Calculated results with some random noise added

approximate HSE06 run on silicon, Ga at a Si site next to a vacant Si site finished: binding energy (positive if they attract) (Fermi level at the valence band's top) = 1.84 eV
approximate HSE06 run on 4H-SiC in P63mc, Cl atom occupying a C site paired with P at a C site finished: binding energy (positive if they attract) (Cl_C(+2) + P_C(+1) → Cl_C–P_C(+3)) = -0.85 eV
approximate HSE06 run on wurtzite GaN, Zn on the Ga site beside C substituting for N finished: charge-conserving binding energy for C_N(0) + Zn_Ga(-1) → C_N–Zn_Ga(-1) = 0.58 eV
approximate HSE06 run on θ-Al2O3, first-neighbour pair formed by Hf occupying one Al site and substitutional Hf on the Al site finished: charge-neutral pair binding energy = 1.05 eV
approximate HSE06 run on baddeleyite (ZrO2), Nb on Zr's site next to Si on Zr's site finished: binding energy for E_F pinned at the host's own trapped hole's level = 0.35 eV
approximate HSE06 run on β-Si3N4, C on the N sublattice adjacent to substitutional C on the Si site finished: transition level above valence band (+1/0) = 0.79 eV
approximate r2SCAN run on HfO2, Mn on interstitial sites with charge 0, polar orthorhombic, unpaired electrons: 1 (remark: If the spin changes on the way, to 3 unpaired electrons, the barrier in r2SCAN could be as low as 1.61 eV; If the spin changes on the way, to 3 unpaired electrons, the barrier in HSE06 could be as low as 1.47 eV) finished: migration barrier (along [0 0 1]) = 2.24 eV
approximate HSE06 run on β-Ga2O3, nearest-neighbour configuration of Li substituting for Ga and Cl at a site normally held by O finished: binding energy (positive if they attract) (between neutral defects) = 4.54 eV
approximate HSE06 run on zincite (ZnO), V_Zn-V_Zn complex finished: charge-conserving binding energy for v_Zn(-2) + v_Zn(-1) → v_Zn–v_Zn(-3) = -0.08 eV
approximate HSE06 run on α-quartz SiO2 in P3221, single Ga atom replacing Si with a single H interstitial as its nearest neighbour finished: thermodynamic charge transition level (+1/0) from the valence band = 0.03 eV